Estimates for ideal, clean interfaces

{"formula": "Fm-3m LuS(100) on C2/m CuAl(001)", "xc": "surrogate r2SCAN+rVV10", "work per unit area to separate the interface into two free surfaces [J/m^2]": 1.9}